| Crystal | Functional | Remark | Schottky barrier height for electrons [eV] |
|---|---|---|---|
| AlN(0001)–NbS interface | ML-r2SCAN with HSE06 band edges | this method failed a lab check | 1.25 |
| Ga2AsP(110)–VNi3 interface | ML-r2SCAN with HSE06 band edges | this method failed a lab check | 1.01 |
| Mo5Si3 on AlGaAs2(001) | ML-r2SCAN with HSE06 band edges | this method failed a lab check | 0.93 |
| H-terminated diamond(111)–Rh2Sn interface | ML-r2SCAN with HSE06 band edges | this method failed a lab check | 4.77 |
| Sc5Sn3 on Ga2AsSb(110) | ML-r2SCAN with HSE06 band edges | this method failed a lab check | 0.01 |
| Si(001)–ScIr2 interface, with Sb segregation | ML-r2SCAN with HSE06 band edges | this method failed a lab check | 0.41 |
| Cd2SeTe(001)–ScRh interface | ML-r2SCAN with HSE06 band edges | this method failed a lab check | -0.11 |
| AlN(10-10)–Pd5B2 interface | ML-r2SCAN with HSE06 band edges | this method failed a lab check | 2.73 |